ordered La$_{3}$AsSe$_{1.5}$S$_{1.5}$ (space group I$\bar{4}$) by ML-r²SCAN+SOC → spin splitting of the conduction band 0 meV